Calculated results with some random noise added

We ran approximate HSE06 on an antimony–antimony defect pair (Sb_Ge–Sb_Ge) in germanium-I and found that its ε(2+/0) − E_v is 0.83 eV.
When a magnesium–silicon defect pair (Mg_In–Si_In) in c-diindium trioxide is calculated with approximate HSE06 (remark: the host may rearrange around Mg_In–Si_In(+2)), the ε(2+/+) − E_v is 0.63 eV.
We ran approximate HSE06 on an antimony–tellurium defect pair (Sb_Si–Te_Si) in elemental silicon-I and found that its ε(2+/+) − E_v is 0.69 eV.
When Al on Si's site next to a vacancy of O in ZrSiO4 in I41/amd is calculated with approximate HSE06, the ε(2+/+) − E_v is 0.64 eV.
When a carbon–hafnium defect pair (C_O–Hf_Al) in corundum (aluminum(III) oxide) is calculated with approximate HSE06 (remark: C_O–Hf_Al(-3) has rearranged away from the named sites; the host may rearrange around C_O–Hf_Al(-3)), the ε(-/3-) − E_v is 8.38 eV.
When an oxygen–vacancy defect pair (O_P–Va_P) in zinc-blende indium monophosphide in F-43m is calculated with approximate HSE06 (remark: the host may rearrange around O_P–v_P(+2); at or just beyond a band edge in HSE06), the ε(4+/2+) − E_v is 0.03 eV.
When a phosphorus–vacancy defect pair (P_Ge–Va_Ge) in hexagonal germanium(IV) oxide is calculated with approximate HSE06 (remark: P_Ge–v_Ge(-3) may not be converged; P_Ge–v_Ge can rearrange into a lower defect), the ε(-/3-) − E_v is 3.86 eV.
When a hafnium–vacancy defect pair (Hf_Al–Va_O) in rhombohedral lanthanum aluminium oxide is calculated with approximate HSE06, the ε(2+/+) − E_v is 3.62 eV.
When a carbon–fluorine defect pair (C_O–F_O) in HfO2 (hafnium(IV) oxide) in Pca21 is calculated with approximate HSE06, the ε(2+/+) − E_v is 2.73 eV.
When a vacancy–oxygen defect pair (Va_Si–O_i) in beta-trisilicon tetranitride in P63/m is calculated with approximate HSE06 (remark: v_Si–O_i(-4) may not be converged; the host may rearrange around v_Si–O_i(-5); v_Si–O_i(-5) may not be converged; v_Si–O_i can rearrange into a lower defect), the ε(4-/5-) − E_v is 3.88 eV.
When Ga on Al's site next to interstitial N in wurtzite AlN in P63mc is calculated with approximate HSE06, the ε(2+/+) − E_v is 0.93 eV.
We ran approximate HSE06 on O on C's site next to a vacancy of C in C in Fd-3m and found that its ε(-/2-) − E_v is 4.85 eV.
When a hafnium–zirconium defect pair (Hf_Si–Zr_Si) in alpha-quartz silicon(IV) oxide in P3221 is calculated with approximate HSE06, the ε(+/0) − E_v is -0.2 eV.
When a phosphorus–phosphorus defect pair (P_Si–P_Si) in Si2N2O (disilicon dinitride oxide) in Cmc21 is calculated with approximate HSE06 (remark: some electrons of P_Si–P_Si(-4) may be the host's own; P_Si–P_Si(-4) may not be converged), the ε(2-/4-) − E_v is 6.07 eV.
When a lanthanum–silicon defect pair (La_Hf–Si_Hf) in ordered Hf0.5Zr0.5O2 in Pc (an ordered alloy) is calculated with approximate HSE06 (remark: the host may rearrange around La_Hf–Si_Hf(+1); the host may rearrange around La_Hf–Si_Hf(+2)), the ε(2+/+) − E_v is 0.61 eV.
When a silicon–vacancy defect pair (Si_Ga–Va_P) in zinc-blende gallium monophosphide is calculated with approximate HSE06 (remark: Si_Ga–v_P can rearrange into a lower defect), the ε(2+/0) − E_v is 0.25 eV.
We ran approximate HSE06 on a nitrogen–nitrogen defect pair (N_O–N_O) in InGaZnO4 (indium gallium zinc oxide) in P2/m (an ordered alloy) and found that its ε(-/2-) − E_v is 2.37 eV.
We ran approximate HSE06 on a nitrogen–vacancy defect pair (N_O–Va_O) in B1 magnesium monoxide and found that its ε(+/0) − E_v is 3.39 eV.
When an yttrium–yttrium defect pair (Y_Hf–Y_Hf) in HfSiO4 (hafnium(IV) silicate) in I41/amd is calculated with approximate HSE06, the ε(-/2-) − E_v is 1.04 eV.